Estimates for ideal, clean interfaces

| formula | functional | remark | work of separation per unit area [J/m²] |
|---|---|---|---|
| hexagonal NbB2(0001)/orthorhombic YAlO3(110) | ML-r²SCAN+rVV10 | this method failed a lab check: work of separation | 2.17 |
| D0a Cu3Al(001)/monoclinic LaNbO4(110) | ML-r²SCAN+rVV10 | this method failed a lab check: work of separation | 1 |
| P42/mnm RuO2(100) on Fm-3m K2S(110) | ML-r²SCAN+rVV10 | this method failed a lab check: work of separation | 0.92 |
| hexagonal Tc(10-10)/tetragonal TiH2(101) | ML-r²SCAN+rVV10 | - | 3.64 |
| tetragonal Ta2Si(211)/cubic LaB6(111) | ML-r²SCAN+rVV10 | - | 2.84 |
| Pm-3m HoTl(110) on P42/mnm ZnF2(110) | ML-r²SCAN+rVV10 | this method failed a lab check: work of separation | 1.71 |
| Ibam Ba2ZnAs2(010) on P4/nmm BaHI(001) | ML-r²SCAN+rVV10 | - | 0.32 |
| face-centered cubic Pt(111)/cubic RhSi(111) | ML-r²SCAN+rVV10 | - | 3.95 |
| rhombohedral Bi(0001)/α-W(110) | ML-r²SCAN+rVV10 | - | 1.52 |
| rhombohedral double perovskite Ba2BiSbO6(10-14)/tetragonal CdSnAs2(110) | ML-r²SCAN+rVV10 | - | 0.67 |
| bct In(101)/tetragonal BaWO4(001) | ML-r²SCAN+rVV10 | this method failed a lab check: work of separation | 0.39 |
| cubic TaIr3(110)/hexagonal WSe2(0001) | ML-r²SCAN+rVV10 | this method failed a lab check: work of separation | 1.5 |